Output of a DFT surrogate for materials that may not exist (not calculations).

We ran ML-r2SCAN meta-GGA on titanium cobalt aluminum antimonide (Ti2CoAl4Sb2) (I4/mmm) and found that its plasma frequency is 2.82 eV. When AgCu9In21Pt4Si (R3m) is calculated with ML-r2SCAN meta-GGA, the plasma frequency is 5.30 eV. When GeLa2Pt9Rh3W2 (P2/m) is calculated with ML-r2SCAN meta-GGA, the plasma frequency is 3.08 eV. When Y28Sn2Ge9As5Se9 (Cmc21) is calculated with ML-r²SCAN+rVV10, the plasma frequency is 1.77 eV. When strontium tin phosphide (Sr4SnP) (P4/mmm) is calculated with ML-r2SCAN meta-GGA, the plasma frequency is 2.27 eV. We ran ML-r2SCAN meta-GGA on the La-Sc compound La7Sc (Cmmm) and found that its plasma frequency is 2.98 eV. When NiOSc2 (P4/mmm) is calculated with ML-r2SCAN meta-GGA, the plasma frequency is 4.85 eV. We ran ML-r2SCAN meta-GGA on Co2MnPt2Ti2Zn (P-4m2) and found that its plasma frequency is 3.04 eV.